Machine-learning estimates, not calculations

* diamond-cubic Ge (Fd-3m), nearest-neighbor pair of Te substituting for Ge and a S atom occupying a Ge site: estimated HSE06 binding energy (positive if they attract) (S_Ge(0) + Te_Ge(+2) → S_Ge–Te_Ge(+2)) 1.47 eV
* alpha-Al2O3 (R-3c), Nb replacing an Al atom beside Mg in place of one Al atom: ML-estimated HSE06 binding energy of the neutral pair 4.94 eV